Learned estimates of DFT results for materials that may not exist (not first-principles results)

ML-r²SCAN+rVV10 with HSE06 band edges gives Ba₂PCl(10-14) [R-3m]/CaHI(001) [P4/nmm] a ΔEv (film relative to the substrate) of 2.92 eV.
ML-r2SCAN predicts that tetragonal Ba₂CaIn₃Sn₈ [P4/mmm] has a bulk modulus K of 40.4 GPa.
ML-r2SCAN gives a (101) slab of tetragonal LaGe₂PO₄ [I-42m] (from the bulk band edges) a valence band maximum below the vacuum level of 4.49 eV.
ML-r2SCAN predicts that La2Pd3In4Sn [P-4m2] has a predicted electronic band gap of 0.00 eV.
ML-r²SCAN+rVV10 with HSE06 band edges predicts that monolayer MoSi2N4 on HfN(100) (remark: this method failed a lab check) has a ΦBn of -0.15 eV.
ML-r²SCAN+rVV10 and HSE06 gives monoclinic Ge₆H₁₂MnN₈O₂ [C2/c] a high-frequency dielectric constant of 3.39.
ML-r²SCAN+rVV10 with HSE06 band edges predicts that the Cr(110)–SnO₂(110) (rutile type) interface has a ΦBn of -0.44 eV.
ML-r2SCAN gives cubic Mg₃CaO₄ [Pm-3m] (temperature: 300) a Tr(κL)/3 of the isotopically pure material at room temperature (BTE, r2SCAN functional) of 14.5 W m⁻¹ K⁻¹.
ML-r²SCAN+rVV10 with HSE06 band edges gives monolayer GeS contacted by NbSe₂ (remark: this method failed a lab check) a ΦBn of 2.14 eV.
ML-r²SCAN+U gives a (001) slab of tetragonal Ni₇Mn₂₃O₄₀ [P-4m2] a surface energy per unit area of 1.06 J/m^2.
ML-r²SCAN+rVV10 with HSE06 band edges gives Pm-3m CuAu3(100) on P-3m1 La2O2Se(01-11) (remark: this method failed a lab check) a ΦBn of 1.57 eV.
ML-r2SCAN predicts that tetragonal LiRuWO₆ [P4₂nm] has an average electron effective mass of 1.95 m_e.
ML-r2SCAN predicts that orthorhombic SrLaRh₂Au₂ [Pmm2] has a heat of formation of -0.63 eV/atom.
ML-r2SCAN predicts that a (210) slab of orthorhombic ZrO₂ [Pca2₁] has a DFT-r2SCAN adsorption energy of atomic oxygen of 2.32 eV.
ML-PBEsol gives orthorhombic LaCoGa₄ [Cmcm] a rigidity modulus of 50 GPa.
ML-HSE06 predicts that antisite Be on the Pd sublattice in triclinic Be₃₁PdO₃₂ [P1] (remark: further charges may be stable) has a (+/0) thermodynamic transition level above the valence band edge of 0.57 eV.
an ML model of a learned potential gives glassy Ge₀.₁₂Si₀.₃₆Se₀.₂₇S₀.₂₅ a ρ of 2.85 g/cm³.
ML-r²SCAN+D3 predicts that glassy Ge₀.₂₄As₀.₁₉Te₀.₅₂S₀.₀₅ (remark: a learned potential made the glass) has an energy of formation (E_form) of 0.06 eV/atom.
ML-HSE06 gives La2MgN2I2 [I4/mmm] a predicted electronic band gap of 1.72 eV.
ML-r²SCAN+rVV10 predicts that a (101) slab of orthorhombic Rb₂ZnCl₄ [Pnma] has a valence band maximum below the vacuum level of 6.57 eV.
ML-RPBE predicts that a (0001) slab of rhombohedral CaLa₃Y₃Se₈ [R-3m] has a CO adsorption energy (RPBE) of -0.74 eV.
ML-HSE06 gives orthorhombic ZnCoSnF₆ [Ibam] a high-frequency dielectric constant of 2.71.
ML-r²SCAN+rVV10 predicts that amorphous HfO2–ZrO2–SiO2 (47 mol% HfO2, 42 mol% ZrO2, 11 mol% SiO2) (remark: a learned potential made the glass) has an elastic modulus (E) of 135 GPa.
ML-r2SCAN gives the amorphous SiO₂/HfO₂ interface modified by an oxide layer of 75 at.% Ta and 25 at.% Ag on a cation basis (remark: a learned potential made the glass; this method failed a lab check; the HfO2 is largely crystalline) a ΔVT of -0.496 V.
ML-r²SCAN+rVV10 gives ScRh₃(100) [Pm-3m] deposited on HfH₂(112) [I4/mmm] (remark: this method failed a lab check) an interface separation energy of 4.14 J/m^2.
ML-r²SCAN+rVV10 predicts that amorphous La67Ti27Pt6 oxide (remark: a learned potential made the glass) has an elastic modulus (E) of 86 GPa.
ML-HSE06 gives Te replacing Sb in trigonal CaSb₂O₆ [P-31m] (remark: further charges may be stable) a (+/0) thermodynamic transition level above the valence band edge of 3.88 eV.
ML-HSE06 + spin-orbit coupling gives the AlₓGa₁₋ₓAs (x = 0.3125)–ZnSe₁₋ₓTeₓ (x = 0.25) heterointerface (substrate: GaAs(110)) (remark: this method failed a lab check) a ΔEv (first layer relative to the second layer) of 0.34 eV.
ML-r²SCAN+rVV10 gives glassy Ba₀.₈₈Bi₀.₁₂O₁.₀₆ (remark: a learned potential made the glass) an elastic modulus (E) of 36.6 GPa.
ML-r2SCAN gives a neutral Zr vacancy in Zr2Cr3Ru [P63/mmc] (Zr-rich) a formation energy E_f of 3.86 eV.
ML-r2SCAN gives LaCuTe2 [R-3m] a heat of formation of -1.07 eV/atom.
ML-r2SCAN predicts that ScNpF3 [Pnma] has a hole mass of 8.2 m_e.